Estimates from a network trained on simulations for possibly hypothetical materials

Ga8As7P (F-43m), Mg at the Ga position (Mg_{Ga}); ML-DD-RSH-CAM (remark: further charges may be stable); (0/-) defect level above the top of the valence band 0.02 eV
Li8N2Te (I41md), interstitial Te; ML-r²SCAN with HSE06 band edges (remark: further charges may be stable); (0/-) defect level above the top of the valence band 2.16 eV